Estimated by a model fitted to DFT

1. film of CdTe (110) [F-43m] on C (111) [Fd-3m]: estimated r²SCAN+rVV10 work of interfacial separation 1.44 J/m2